# Properties predicted by machine learning for possibly hypothetical materials (not calculations)

Ga6Ni3Y2 [P-62m, #189] / ML-r2SCAN / worst-axis ρ0λ 24.2 ×10⁻¹⁶ Ω m²
Ti2Te [C2/m, #12] / ML-r2SCAN / worst-axis ρ0λ 69 ×10⁻¹⁶ Ω m²
Hf5U4KP10 [R-3m, #166] / ML-r2SCAN / worst-axis ρ0λ 151 ×10⁻¹⁶ Ω m²
Mg7Co3SiGe14Ru7 [P42/nnm] / ML-r2SCAN / worst-axis ρ0λ 62 ×10⁻¹⁶ Ω m²
MgCoSi [P4/nmm] / ML-r2SCAN / worst-axis ρ0λ 14.2 ×10⁻¹⁶ Ω m²
NiWTi2 [P4/mmm, #123] / ML-r2SCAN / worst-axis ρ0λ 11.9 ×10⁻¹⁶ Ω m²
Ga2PdSr2 [C2/m, #12] / ML-r2SCAN / worst-axis ρ0λ 55 ×10⁻¹⁶ Ω m²
Y3Ni2AuSn3 [R3m] / ML-r2SCAN / worst-axis ρ0λ 49.6 ×10⁻¹⁶ Ω m²
In2AuCo3 [P4/mmm, #123] / ML-r2SCAN / worst-axis ρ0λ 29.6 ×10⁻¹⁶ Ω m²
ZnSrBaGe3 [Fmmm, #69] / ML-r2SCAN / worst-axis ρ0λ 65 ×10⁻¹⁶ Ω m²
Ga3TiRh4 [C2] / ML-r2SCAN / worst-axis ρ0λ 32.0 ×10⁻¹⁶ Ω m²
Sc3Ag4 [I4/mmm] / ML-r2SCAN / worst-axis ρ0λ 44.0 ×10⁻¹⁶ Ω m²
RhPdCaAs2 [P4/nmm, #129] / ML-r2SCAN / worst-axis ρ0λ 31.3 ×10⁻¹⁶ Ω m²
Co2GaPd5Al2 [P4/mbm, #127] / ML-r2SCAN / worst-axis ρ0λ 25.4 ×10⁻¹⁶ Ω m²
AgRe2Zn12Dy [Cmmm, #65] / ML-r2SCAN / worst-axis ρ0λ 29.7 ×10⁻¹⁶ Ω m²
Ta3Te5 [P21/m, #11] / ML-r2SCAN / worst-axis ρ0λ 94 ×10⁻¹⁶ Ω m²